Estimates, from a fitted model

# ML-estimated band gap [eV]; ML-estimated Debye temperature Θ_D [K]
Ag$_4$S$_3$Tl | 1.11, 137
La3AsPbO8 | 3.62, 328
Cu$_2$In$_3$K$_3$Se$_8$ | 1.61, 173
Ca$_5$Ge$_2$N$_6$ | 2.84, 479
Y$_{1.99}$Gd$_{0.01}$O$_2$S | 4.75, 462
CoCsGaTe$_3$ | 0.98, 145
hexagonal Ba$_3$Sb$_{0.9}$P$_{0.1}$N (P6$_3$/mmc) | 1.08, 161
C2/m RbTl0.4K0.6O | 2.15, 171